Estimates, from a fitted model

# ML-estimated thermal conductivity [W m⁻¹ K⁻¹]; ML-estimated formation enthalpy [eV/atom]
LaAg1.25As1.2Sb0.8: 5.6 -0.81
Si0.71Ge0.29: 54 -0.05
CePd4Sb12: 5.2 -0.43
Fe3O7Tm2: 5.3 -2.66
chromium(VI) fluoride: 1.57 -2.03
GdNaSe2: 2.19 -1.90
H3WN3: 3.72 -0.15
RbNaNbF7: 1.03 -3.24